{"compound": "non-crystalline Hf30.7Zr2.7O66.7", "method": "ML-r2SCAN with HSE06's shift", "remark": "a learned potential made the glass; this method failed a lab check", "estimated Tauc optical gap [eV]": 5.39}
{"compound": "crystalline W3MoC4/a-HfO2 gate stack", "method": "ML-DFT-r2SCAN", "remark": "a learned potential made the glass; this method failed a lab check", "EWF [eV]": 4.24}
{"compound": "ScCsSiS4", "space_group": "P21/m", "system": "(301) surface plane", "method": "ML-r2SCAN+rVV10", "surface energy [J/m2]": 0.32}
{"compound": "Ga2Sr3Ge4", "space_group": "C2/m", "method": "ML-DFT-r2SCAN", "bulk modulus B [GPa]": 50.1}
{"compound": "La2O3 (0001)/Cu (001) interface", "method": "ML-r2SCAN+rVV10 with HSE06 band edges", "φ_Bn [eV]": 2.04}
{"compound": "non-crystalline WNiSiN (atomic ratio W:Ni:Si:N = 42:32:10:16)", "method": "ML-DFT-r2SCAN", "remark": "a learned potential made the glass", "dens. [g/cm3]": 13.43}
{"compound": "Zn4Ba", "space_group": "I4/mmm", "method": "ML-DFT-r2SCAN", "shear elastic modulus [GPa]": 16.6}
{"compound": "non-crystalline Sr24.5Hf17O58.5", "method": "ML-r2SCAN with HSE06's shift", "remark": "a learned potential made the glass; this method failed a lab check", "estimated Tauc optical gap [eV]": 5.03}
{"compound": "Pt3Ni2Ta4", "space_group": "Immm", "system": "(121) surface plane", "method": "ML-DFT-r2SCAN", "surface energy [J/m2]": 2.38}
{"compound": "Ga2GeS", "space_group": "I-42d", "system": "tantalum at the gallium position, at the chemical potential limit most favorable to the defect", "method": "ML-r2SCAN with HSE06 band edges", "remark": "further charges may be stable", "defect formation energy at mid-gap [eV]": 3.48}
{"compound": "Ca2In/4H-SiC (0001) stack", "method": "ML-r2SCAN with HSE06 band edges", "remark": "this method failed a lab check", "φ_Bn [eV]": 1.19}
{"compound": "Zn3HgSe4", "space_group": "Pmn21", "system": "nickel at the zinc position", "method": "ML-DFT-HSE06", "remark": "further charges may be stable", "(0/-1) acceptor level above the valence band [eV]": 1.48}